Estimated by a model fitted to DFT

1. P63/mmc Ta2AlC(0001) on P2/c ScTaO4(010): surrogate r²SCAN+rVV10 (remark: this method failed a lab check: work of separation) work of separation 1.91 J/m²
2. CoAl(110)/rock salt-structured ScN(001): surrogate r²SCAN+rVV10 (remark: this method failed its lab check) work of separation 1.66 J/m²
3. orthorhombic Sn2S3(001)/tetragonal TlInTe2(110): surrogate r²SCAN+rVV10 work of separation 0.31 J/m²
4. Pm-3m TmIn3(111) on Fm-3m PbTe(100): surrogate r²SCAN+rVV10 (remark: this method failed a lab check: work of separation) work of separation 0.85 J/m²
5. fluorite CaF2(111)/monoclinic TiS3(001): surrogate r²SCAN+rVV10 work of separation 0.31 J/m²
6. La(001)/FeB-structured HfSi(210): surrogate r²SCAN+rVV10 (remark: this method has passed no lab check, and failed one on pairs that react) work of separation 2.4 J/m²
7. tetragonal TaO2(100)/trigonal Ti3O(0001): surrogate r²SCAN+rVV10 work of separation 4.1 J/m²
8. hexagonal MoN(11-20)/cubic Mg2Sn(111): surrogate r²SCAN+rVV10 (remark: this method failed a lab check: work of separation) work of separation 1.86 J/m²
9. cubic BaF2(110)/tetragonal HgI2(001): surrogate r²SCAN+rVV10 work of separation 0.19 J/m²
10. Fm-3m ScSb(100) on Pm-3m NdCd(100): surrogate r²SCAN+rVV10 work of separation 1.59 J/m²
11. AlB2-type YSi2(10-10)/rock-salt KI(100): surrogate r²SCAN+rVV10 (remark: this method failed a lab check: work of separation) work of separation 0.28 J/m²
12. tetragonal InGaAs2(100) [zincblende (110)]/orthorhombic NiFe2O4(100) [spinel (110)]: surrogate r²SCAN+rVV10 work of separation 1.48 J/m²
13. Bi(0001)/Ta-ended TaN(10−11) (tungsten carbide type): surrogate r²SCAN+rVV10 (remark: this method has passed no lab check, and failed one on pairs that react) work of separation 1.57 J/m²
14. bcc Ta(110)/tetragonal Th2N2Te(103): surrogate r²SCAN+rVV10 (remark: this method failed a lab check: work of separation) work of separation 2.21 J/m²
15. orthorhombic LaInO3(100)/cubic Ge(100): surrogate r²SCAN+rVV10 work of separation 1.23 J/m²
16. antiperovskite Ti3InN(100)/hexagonal SrAg5(0001): surrogate r²SCAN+rVV10 work of separation 2.08 J/m²
17. Fd-3m MgAl2O4(110) on P-43m Cu3VSe4(110): surrogate r²SCAN+rVV10 work of separation 1 J/m²
18. cubic RuSi(100)/trigonal Ho2O2Se(0001): surrogate r²SCAN+rVV10 work of separation 1.41 J/m²
19. tetragonal Pb2ZrTiO6(110) [perovskite (100)]/rock-salt NdN(100): surrogate r²SCAN+rVV10 work of separation 1.69 J/m²
20. Pm-3m Ti3AlC(100) on P42/mnm IrO2(110): surrogate r²SCAN+rVV10 work of separation 4.84 J/m²
21. TaN(10-10) [P-6m2]/hexagonal NaO(10-10): surrogate r²SCAN+rVV10 (remark: this method failed a lab check: work of separation) work of separation 1.24 J/m²
22. tetragonal W2B(101)/tetragonal GeO2(100): surrogate r²SCAN+rVV10 (remark: this method failed a lab check: work of separation) work of separation 2.53 J/m²
23. cubic ZrRh3(110)/γ′-Cu3Al(001): surrogate r²SCAN+rVV10 work of separation 3.76 J/m²
24. R32 Ni3S2(10-11) on P-3m1 SrMg2N2(10-11): surrogate r²SCAN+rVV10 (remark: this method failed a lab check: work of separation) work of separation 0.99 J/m²